{"formula": "tetragonal Sb₅Sc₆Te(101) surface", "sg": "P4/mmm", "xc": "ML-r2SCAN", "surface energy [J/m²]": 0.71}
{"formula": "rhombohedral AsP₃Rb₃(112̄3) surface", "sg": "R3m", "xc": "ML-r2SCAN+rVV10", "surface energy [J/m²]": 0.31}
{"formula": "orthorhombic CoSc₃Sn₂(100) surface", "sg": "Pnma", "xc": "ML-r2SCAN", "surface energy [J/m²]": 1.21}
{"formula": "orthorhombic Al₂BaSr₅(001) surface", "sg": "Immm", "xc": "ML-r2SCAN", "surface energy [J/m²]": 0.40}
{"formula": "TlCd2S2(BS3)", "sg": "Pbam", "case": "(001) surface", "xc": "ML-r2SCAN", "surface energy [J/m²]": 0.25}
{"formula": "orthorhombic AuSbY(100) surface", "sg": "Pnma", "xc": "ML-r2SCAN+rVV10", "surface energy [J/m²]": 1.11}
{"formula": "trigonal BaCoH₈Mg₂(112̄0) surface", "sg": "P3̄m1", "xc": "ML-r2SCAN", "surface energy [J/m²]": 0.46}
{"formula": "K2NaH2IO6·4H2O", "sg": "P-1", "case": "(001) surface", "xc": "ML-r2SCAN", "surface energy [J/m²]": 0.27}
{"formula": "tetragonal CoCrRh₆(101) surface", "sg": "P4/mmm", "xc": "ML-r2SCAN", "surface energy [J/m²]": 2.51}
{"formula": "tetragonal Ba₂In₄Pd₃Pt(111) surface", "sg": "P4̄m2", "xc": "ML-r2SCAN", "surface energy [J/m²]": 0.80}
{"formula": "BaInGe2Se6", "sg": "C2/c", "case": "(001) surface", "xc": "ML-r2SCAN", "surface energy [J/m²]": 0.19}
{"formula": "orthorhombic Ca₃O₆Sc₂(110) surface", "sg": "Pmc2₁", "xc": "ML-r2SCAN", "surface energy [J/m²]": 1.22}